Estimates, from a fitted model

Table. ML-estimated formation enthalpy [eV/atom].
Ag3BiSb2, 0.01
Cs2 O5 Re2, -1.81
Br6 K2 Ta1, -1.58
Co2TiRh [Fm-3m], -0.39
Br6 Pb1 Rb2 [P21/c], -1.31
La2 Nb5, 0.05
Si0.42Ge0.58, -0.03
Ni3 O18 Pb2 S5, -1.49
Na3 O12 Te2 Y3, -2.57
Cl6 Ga1 K2 Na1, -1.95
Ga3 Ni1 [P42/mnm], -0.31
Ce3Si2, -0.74
Cs3 Ho2 I9, -1.72
As2 Cu3 [R-3m], -0.05
Cl3 Li1 Zn1, -1.69
Ag2 S4 Se3 Si3, -0.58
Pt0.8Fe0.2Al2O4 [Fd-3m], -2.66
Ba2 F7 Yb1, -4.21
Al5 La3 O12, -3.62
Fe1 In3, -0.02
Os2 S3 [P-3m1], -0.41
Ni3O4, -1.12
Ba1 Cu1 Se5 Y2 [Pnma], -1.83
Nb6 O19 Ru2, -2.48